Estimates, from a fitted model

For each compound: ML-estimated dielectric constant; ML-estimated θ_D [K]; ML-estimated mean atomic volume [Å³]; ML-estimated high-frequency dielectric constant
Ca2BiBr7 is 9.2 140 33.7 3.8
Ba₂CoF₂O₂ is 14.5 311 16.30 3.4
Ba3La6H2O13 is 26.7 310 16.19 4.1
Ti₀.₃₉Zr₀.₆₁O₂ is 42.7 594 11.26 5.2
K2Cu3Mo4O12 is 17.3 415 12.52 7.4
MnTeMoO6 (P21212) is 14.5 317 13.58 4.4
AsCLi (P6₃/mmc, no. 194) is 7.7 208 19.87 5.1
La2MgSe6Sn is 20.7 236 25.7 8
Yb₂S₂.₉Se₀.₁ is 14.6 255 22.9 6.4
NNa₃O₉SmV₃ is 10.9 405 13.58 3.7
F₂MoO is 8.1 322 13.46 3.9
Ba₄Co₃O₁₀Pr is 18.5 332 15.35 4.7
Ge₂S₇Sn₂Zn is 16.7 242 24.1 7.0
CrK₂O₆Se (P2₁/c, no. 14) is 7.5 318 15.28 3.1
Ca₀.₉₅Sr₀.₀₅MnO₃ (Pnma, no. 62) is 39.8 630 10.44 7.3
EuNbO₆Sr₂ is 31.5 405 14.32 4.2